Estimates, from a fitted model

# ML-estimated direct band gap [eV]; ML-estimated high-frequency dielectric constant
Li6AsClO5 | 6.47 2.60
Ge0.31Sn0.69O | 2.61 6.6
Cu3O | 1.43 8.4
SrErTlSe3 | 2.46 6.7
potassium niobium oxide K2Nb4O11 | 4.01 4.13
In4CdSb4S | 0.49 12.7